Machine-learning estimates, not calculations

{"compound": "trigonal SiTe₂(011̄1)/C15 NdPt₂(100) stack", "method": "ML-estimated r2SCAN+rVV10", "interfacial work of separation [J m-2]": 2.18}
{"compound": "cubic BaNbO₃(100)/tetragonal BaCu₂O₂(001) stack", "method": "ML-estimated r2SCAN+rVV10", "remark": "this method failed a lab check: work of separation", "interfacial work of separation [J m-2]": 2.53}
{"compound": "1T-PtTe₂(0001)/hexagonal SrIn₂P₂(0001) stack", "method": "ML-estimated r2SCAN+rVV10", "remark": "this method failed a lab check: work of separation", "interfacial work of separation [J m-2]": 1.26}
{"compound": "cubic LaPt₂(111)/antifluorite Be₂C(111) stack", "method": "ML-estimated r2SCAN+rVV10", "remark": "this method failed a lab check: work of separation", "interfacial work of separation [J m-2]": 2.01}
{"compound": "hexagonal perovskite Ba₅Ta₄O₁₅(0001)/cubic SrCl₂(111) stack", "method": "ML-estimated r2SCAN+rVV10", "interfacial work of separation [J m-2]": 0.26}
{"compound": "tetragonal TiSb₂(112)/orthorhombic InSbS₃(001) stack", "method": "ML-estimated r2SCAN+rVV10", "remark": "this method failed a lab check: work of separation", "interfacial work of separation [J m-2]": 0.81}
{"compound": "hexagonal CdSe(112̄0)/chalcopyrite CaGeN₂(110) stack", "method": "ML-estimated r2SCAN+rVV10", "interfacial work of separation [J m-2]": 0.92}
{"compound": "Im-3m Cr(100) on Fd-3m ZnGa2O4(100)", "method": "ML-estimated r2SCAN+rVV10", "remark": "this method failed a lab check: work of separation", "interfacial work of separation [J m-2]": 3.21}